ML-r2SCAN+rVV10 predicts that monolayer GaSe on PtTe has a work per unit area to rigidly separate the interface of 0.3 J/m².

an ML model of a dielectric-dependent hybrid+SOC gives the PbHfO3/Ba0.5Pb0.5Hf0.25Sn0.75O3 heterojunction, strained to KTaO3 (001) (remark: this method failed a lab check) a ΔE_c (second layer relative to the first layer) of 0.5 eV.

ML-r2SCAN+U predicts that the (001) surface plane of platinum dioxide (C2) has an ionization potential (IP) of 7.2 eV.

ML-DFT (r2SCAN) predicts that the (130) surface plane of In3RuS6 (Cmc21) has a WF of 5.4 eV.

ML-DFT (r2SCAN) gives CaYB12 (P4/mmm) a bulk elastic modulus of 166 GPa.

ML-r2SCAN+rVV10 gives monolayer GeS on NbC(100) a work per unit area to rigidly separate the interface of 0.8 J/m².

ML-r2SCAN with hybrid band edges gives the amorphous Zn0.6Al0.4O0.73N0.31/GaN insulator-semiconductor interface (remark: a learned potential made the glass; this method failed a lab check) a conduction-band offset ΔE_c (insulator minus the semiconductor) of 0.3 eV.

ML-DFT (r2SCAN) predicts that LaCu2 on CdZnTe2(110) has an interfacial energy γ of -1.1 J/m².

ML-hybrid DFT (HSE06) gives LiTlAl2Cl8 (R-3) an estimated energy gap of 6.3 eV.

ML-DFT (r2SCAN) predicts that an YRh5 contact on GaSb(100) has an interfacial energy γ of -0.9 J/m².

ML-HSE06+SOC predicts that In0.4375Ga0.5625P/GaP on In0.5625Ga0.4375P(001) (remark: this method failed a lab check) has a ΔE_v (first layer relative to the second layer) of -0.2 eV.

an ML model of a dielectric-dependent hybrid+SOC gives the β-In0.25Ga1.75O3/β-Al0.25In0.25Ga1.5O3 heterojunction, strained to β-Al0.5In0.5GaO3 (−201) (remark: this method failed a lab check) a ΔE_v (first layer relative to the second layer) of 0.0 eV.